Estimated by a model fitted to DFT

* polar orthorhombic HfO2, C on O's site next to Te on O's site: ML-HSE06 binding energy when E_F lies at mid-gap 1.87 eV
* 4H-SiC (P63mc), one Mn atom in an interstitial position paired with interstitial H at nearest-neighbour distance: surrogate HSE06 binding energy with the Fermi level at mid-gap 1.42 eV